Surrogate-model predictions

surrogate r2SCAN+rVV10 predicts that P63/mmc Tc(0001) on P6/mmm ScB2(11-20) has a work of separation of 4.7 J/m². surrogate r2SCAN+rVV10 gives orthorhombic V3B4 (001) on a tetragonal TaO2 (100) substrate a work of separation of 3.3 J/m².